Hf5Ga3 deposited on AlN(10-10) by ML-r2SCAN with HSE06 band edges (remark: this method failed a lab check) -> E_c − E_F at the interface 2.4 eV
LaSi on SiGe(110) by ML-r2SCAN with HSE06 band edges (remark: this method failed a lab check) -> E_c − E_F at the interface 0.7 eV
WRh3 deposited on Si(111) by ML-r2SCAN with HSE06 band edges (remark: this method failed a lab check) -> E_c − E_F at the interface 0.6 eV
LaSe deposited on GaN(10-10) by ML-r2SCAN with HSE06 band edges (remark: this method failed a lab check) -> E_c − E_F at the interface 0.8 eV
LaNi3 deposited on diamond(110) by ML-r2SCAN with HSE06 band edges (remark: this method failed a lab check) -> E_c − E_F at the interface 4.1 eV
ScIn3 on Ge(110) by ML-r2SCAN with HSE06 band edges (remark: this method failed a lab check) -> E_c − E_F at the interface 0.4 eV
TaIr3 deposited on AlGaN2(0001) by ML-r2SCAN with HSE06 band edges (remark: this method failed a lab check) -> E_c − E_F at the interface 2.3 eV
α-FeSi2 deposited on ZnO(0001) by ML-r2SCAN with HSE06 band edges (remark: this method failed a lab check) -> E_c − E_F at the interface -0.6 eV
Zr3Ir deposited on 4H-SiC(000-1) by ML-r2SCAN with HSE06 band edges (remark: this method failed a lab check) -> E_c − E_F at the interface 1.3 eV
Nb2Se3 deposited on CdS(0001) by ML-r2SCAN with HSE06 band edges (remark: this method failed a lab check) -> E_c − E_F at the interface 0.2 eV
TiZn2 on Si(111) by ML-r2SCAN with HSE06 band edges (remark: this method failed a lab check) -> E_c − E_F at the interface 0.4 eV
V3Si deposited on Ga2AsSb(110) by ML-r2SCAN with HSE06 band edges (remark: this method failed a lab check) -> E_c − E_F at the interface 0.1 eV